# Approximate values from a learned model for real and hypothetical materials

Y4AuS2Fe (space group P2/m) by ML-r2SCAN+rVV10 → interband ε2 at 0.5 eV 43
Mg2MnZn (space group P4mm) by ML-r²SCAN → interband ε2 at 0.5 eV 67
Th3CN2 (space group P-3m1) by ML-r²SCAN → interband ε2 at 0.5 eV 19
Mg4IrCu3 (space group Pbam) by ML-r²SCAN → interband ε2 at 0.5 eV 100